Machine-learning estimates, not calculations

Crystal  Symmetry  Case  Method  Remark  Result
polar orthorhombic HfO2  -  Be on the Hf sublattice in the first coordination shell of the O_i defect  surrogate HSE06  shallow levels aren't counted  CBM-referenced depth of ε(0/-2) 4.22 eV
rutile SnO2  -  nearest-neighbour configuration of Co at an interstitial site and the O monovacancy  estimated HSE06  shallow levels aren't counted  charge transition level (+5/+4) below the conduction band minimum 2.79 eV
4H-SiC  P63mc  In at a site normally held by Si and an extra Mn atom between lattice sites on neighbouring sites  ML-HSE06  shallow levels aren't counted  E_C − ε(+1/0) 1.48 eV